Estimates from a network trained on simulations for real and hypothetical materials.

| Crystal | Symmetry | Theory | Plasma frequency [eV] |
|---|---|---|---|
| rhombohedral Ge₃Se₄ | R3̄m | ML-r2SCAN+rVV10 | 3.34 |
| Ti2Al3GaO4 | R3m | ML-DFT (r2SCAN) | 3.76 |